Recall: the ML-estimated formation energy of Bi6EuIn2Rb2Se14 is -0.63 eV/atom.
Near room temperature, the ML-estimated band gap energy of CsPb2Cl2Br3 is 4.00 electronvolts.